Values estimated by a neural network for real and hypothetical materials.

ML-r²SCAN shifted to the HSE06 gap gives SrMg2RuH8 in #160 an efficiency of an ideal solar cell 0.5 μm thick by direct absorption of 0.0 %.
ML-r²SCAN shifted to the HSE06 gap predicts that Dy2ZrS5 in #62 has an efficiency of an ideal solar cell 0.5 μm thick by direct absorption of 11.4 %.
ML-r²SCAN shifted to the HSE06 gap predicts that Ba10S3N2F8 in Pc has an efficiency of an ideal solar cell 0.5 μm thick by direct absorption of 7.9 %.
ML-r²SCAN+rVV10 shifted to the HSE06 gap predicts that KB12N12(N3) in P1 has an efficiency of an ideal solar cell 0.5 μm thick by direct absorption of 0.1 %.
ML-r²SCAN+rVV10 shifted to the HSE06 gap predicts that Rb11Tl6Cl29 in #12 has an efficiency of an ideal solar cell 0.5 μm thick by direct absorption of 4.7 %.
ML-r²SCAN+rVV10 shifted to the HSE06 gap gives C8H12N2NiO4S in #26 an efficiency of an ideal solar cell 0.5 μm thick by direct absorption of 0.0 %.
ML-r²SCAN shifted to the HSE06 gap predicts that Na3K(NO3)4 in #155 has an efficiency of an ideal solar cell 0.5 μm thick by direct absorption of 0.0 %.
ML-r²SCAN shifted to the HSE06 gap gives CsAg3F6 in #1 an efficiency of an ideal solar cell 0.5 μm thick by direct absorption of 25.9 %.
ML-r²SCAN shifted to the HSE06 gap predicts that Na2Mg2Si4O11 in P-1 has an efficiency of an ideal solar cell 0.5 μm thick by direct absorption of 0.0 %.
ML-r²SCAN+rVV10 shifted to the HSE06 gap predicts that C7H5MgNO5 in #14 has an efficiency of an ideal solar cell 0.5 μm thick by direct absorption of 0.0 %.
ML-r²SCAN shifted to the HSE06 gap gives CsPN2 in C2/c an efficiency of an ideal solar cell 0.5 μm thick by direct absorption of 0.0 %.
ML-r²SCAN shifted to the HSE06 gap gives BiGaCrO6 in #102 an efficiency of an ideal solar cell 0.5 μm thick by direct absorption of 13.5 %.